crystal; space group; case; method; remark; result
SrHgCl₄; I4₁/a; -; ML-r²SCAN; -; mean κ_lat at room temperature with no phonon–isotope scattering (r2SCAN phonon BTE) 0.62 W m-1 K-1
Ta3NbTe3MoO22; P-1; -; ML-r²SCAN; -; modulus of elasticity in shear 94 GPa
HfTaMo2; P4/mmm; -; ML-r²SCAN; -; E_f -0.05 eV atom⁻¹
MgAg3; Pm-3m; -; ML-r²SCAN; -; E_f -0.11 eV atom⁻¹
Ca₂Y₈Bi₄Sb₅; P1; -; ML-r2SCAN+rVV10; -; modulus of elasticity in shear 36.9 GPa
C18H18O4S2; C2; (100) surface; ML-r2SCAN+rVV10; -; ionization potential 4.93 eV
LaOF (001) [P4/nmm]/Si (100) [Fd3̄m], lattice match 3; -; -; ML-r2SCAN+rVV10 with HSE06 band edges; -; VBM of LaOF relative to Si -3.28 eV
amorphous Ge₅As₄₅Se₅₀; -; -; ML-r²SCAN; a learned potential made the glass; εs 11.1
Y₃GeTe₅(TeH)₃; P2₁/m; -; ML-r2SCAN+U; -; predicted energy gap 0.34 eV
TiAl₃/SiGe (110) stack; -; -; ML-r2SCAN with HSE06 band edges; this method failed a lab check; n-type Schottky barrier height 0.54 eV
Zr8Nb4AlGa3; C2/m; -; ML-r²SCAN; -; intraband plasma frequency 2.89 eV
AgTaF₆ (001) [P4₂/mcm] contacted by TaC (100) [Fm3̄m]; -; -; ML-r2SCAN+rVV10 with HSE06 band edges; this method failed a lab check; n-type Schottky barrier height 0.95 eV
ZnAs₂Au₂; R3̄m; -; ML-rev-vdW-DF2; -; predicted energy gap 0.00 eV
magnesium gallium oxide; Imma; substitutional F impurity at the O site; ML-r2SCAN with HSE06 band edges; further charges may be stable; donor level (+/0) above Ev 4.48 eV
ZnSe (110) [F4̄3m] contacted by Cr₂AlC (0001) [P6₃/mmc]; -; -; ML-r2SCAN+rVV10 with HSE06 band edges; this method failed a lab check; n-type Schottky barrier height 0.27 eV
dinickel orthosilicate spinel; -; (100)-oriented surface; ML-r2SCAN+rVV10; -; ionization potential 6.73 eV